# Approximate values from a learned model (not simulated directly)

formula; space group; theory; remark; result
amorphous Ti₀.₆₄Hf₀.₂₉Sr₀.₀₇O₁.₉₃; -; ML-r2SCAN+rVV10; a learned potential made the glass; energy of formation -3.46 eV/atom
Ba2Cu2S3; C2/m; ML-HSE06; -; estimated energy gap 1.63 eV